Estimated by a model fitted to DFT

According to estimated HSE06, the Au_Si-Be_Si complex in diamond cubic Si (Fd-3m) has a pair binding energy (Au_Si(+1) + Be_Si(-2) → Au_Si–Be_Si(-1)) of 1.32 eV.
At the ML-predicted HSE06 level, the first-neighbour pair formed by a single Sc atom replacing Si and the Al_C substitutional defect in 4H-SiC shows a binding energy, neutral complex from neutral partners of 1.43 eV.